1. amorphous Ta$_{0.6}$Zr$_{0.4}$O$_{2.3}$/1L-WSe$_2$: ML-r2SCAN with hybrid band edges (remark: a learned potential made the glass; this method failed a lab check) conduction band discontinuity (barrier for electrons) 0.5 eV
2. amorphous Al0.5Y0.5O1.29N0.14 on SiGe3: ML-r2SCAN with hybrid band edges (remark: a learned potential made the glass; this method failed a lab check) conduction band discontinuity (barrier for electrons) 2.3 eV
3. amorphous Hf$_{0.7}$La$_{0.3}$O$_{1.85}$/1L-WS$_2$: ML-r2SCAN with hybrid band edges (remark: a learned potential made the glass; this method failed a lab check) conduction band discontinuity (barrier for electrons) 2.7 eV
4. amorphous Lu$_{0.7}$Si$_{0.3}$O$_{1.65}$/GaN: ML-r2SCAN with hybrid band edges (remark: a learned potential made the glass; this method failed a lab check) conduction band discontinuity (barrier for electrons) 2.2 eV
5. amorphous Mg$_{0.7}$Hf$_{0.3}$O$_{1.3}$/Ge: ML-r2SCAN with hybrid band edges (remark: a learned potential made the glass; this method failed a lab check) conduction band discontinuity (barrier for electrons) 2.6 eV
6. amorphous Ge$_{0.6}$Si$_{0.4}$O$_2$/Si: ML-r2SCAN with hybrid band edges (remark: a learned potential made the glass; this method failed a lab check) conduction band discontinuity (barrier for electrons) 1.5 eV
7. amorphous Si0.6Ca0.4O1.6 on monolayer WS2: ML-r2SCAN with hybrid band edges (remark: a learned potential made the glass; this method failed a lab check) conduction band discontinuity (barrier for electrons) 2.8 eV
8. amorphous Nb0.6Hf0.4O1.67N0.42 on 4H-SiC: ML-r2SCAN with hybrid band edges (remark: a learned potential made the glass; this method failed a lab check) conduction band discontinuity (barrier for electrons) -0.6 eV